## SrBiMnFeO5 in P4/nmm
ML-r²SCAN results
hole mass: 1.5 m_e

## triclinic KY$_{2}$SiBi$_{2}$AuSe$_{9}$ in No. 1
ML-r2SCAN+rVV10 results
hole mass: 1.2 m_e

## TiSb12O20 in I23
ML-r2SCAN, averaged at 300 K, over all directions results
mean hole mass: 1.9 mₑ

## K2Zr2SnSe6 in C2/m
ML-r2SCAN+rVV10 results
hole mass: 0.8 m_e

## Rb7MgCdAsCl14 in P312
ML-r2SCAN+rVV10 results
hole mass: 15 m_e

## orthorhombic barium aluminate in No. 40
ML-r²SCAN results
hole mass: 2.9 m_e

## monoclinic C$_{16}$H$_{14}$N$_{2}$OCr$_{2}$ in No. 5
ML-r2SCAN+rVV10 results
hole mass: 23 m_e

## cubic MgBe$_{3}$TeSe$_{3}$ in No. 227
ML-r2SCAN+rVV10 results
hole mass: 0.7 m_e

## CuBe2AlSe4 in Cc
ML-r²SCAN results
hole mass: 0.9 m_e

## orthorhombic Cs$_{8}$Na$_{3}$TlSb$_{4}$ in No. 74
ML-r2SCAN+rVV10 results
hole mass: 2.0 m_e

## cubic rubidium hexafluorocobaltate(III) in No. 225
ML-r2SCAN+rVV10 results
hole mass: 48 m_e

## Na2Ga2Se3 in C2/m
ML-r2SCAN+rVV10 results
hole mass: 0.7 m_e

## monoclinic ScGa$_{3}$N$_{4}$ in No. 10
ML-r²SCAN results
hole mass: 1.5 m_e

## orthorhombic MnBr$_{2}$·H$_{2}$O in No. 33
ML-r2SCAN+U+rVV10 results
hole mass: 3.2 m_e

## tetragonal S$_{20}$H$_{16}$W$_{2}$ in No. 119
ML-r2SCAN+rVV10 results
hole mass: 4 m_e

## triclinic C$_{14}$H$_{20}$N$_{2}$ZnO$_{8}$S$_{2}$ in No. 2
ML-r2SCAN+rVV10 results
hole mass: 8 m_e

## trigonal HgGa$_{2}$S$_{2}$ in No. 156
ML-r2SCAN+rVV10 results
hole mass: 0.5 m_e

## monoclinic InAlCl$_{4}$ in No. 10
ML-r²SCAN results
hole mass: 1.9 m_e

## orthorhombic LiBe$_{2}$PH$_{2}$ in No. 63
ML-r²SCAN results
hole mass: 0.9 m_e

## BiCrF5 in C2/c
ML-r2SCAN+U results
hole mass: 10 m_e

## orthorhombic Cs$_{3}$Ag$_{2}$TlF$_{6}$ in No. 54
ML-r²SCAN results
hole mass: 1.8 m_e

## Sr6Li9Te2Cl3O7 in P1
an ML model of a calculation of effective masses (r2SCAN on HSE06's structure, without spin-orbit coupling) results
mean hole mass: 1.5 mₑ

## rhombohedral CoGeF$_{6}$ in No. 148
ML-r2SCAN+U results
hole mass: 34 m_e

## Cs2Mn2BeSe3S in I4mm
ML-r2SCAN+rVV10 results
hole mass: 1.9 m_e